Estimates, from a fitted model

Columns: ML-estimated compression modulus [GPa]; ML-estimated shear modulus [GPa]
MgO10Ta2Ti2: 180, 86
MoSi0.6B1.4: 260, 180
Eu3F11Tl2: 54, 23.0
Mg0.1Ni0.9O: 190, 93
Te0.94O0.06: 21, 15.3
AsErO4: 140, 62
GaSb0.91As0.09: 58, 34.4
Ir3Mg3O14P2W: 110, 47.6
Mo2O11S2Sm2: 58, 28.7
Pr2KNaSrO5: 80, 46.2
NaAlI3Cl: 10, 4.78
Ba2Sr2CaTl2O8: 90, 44.0
DyNdP2: 90, 57
Hf2Ir: 150, 43.1
Zn2CO4: 100, 32.7
ClLa3O6: 100, 39.8
C3Ca4O11Rb2: 60, 29.4
AlSb0.08As0.92: 73, 41.3
In0.539Ta0.75Nb2.25Te4: 71, 35.2
BeIn2O4: 180, 75
Br2O6Pd: 20, 12.3
MgGe4S5 (Pc): 38, 22.1
PbYO2I: 47, 23.4
Br2IK2Li: 16, 8.2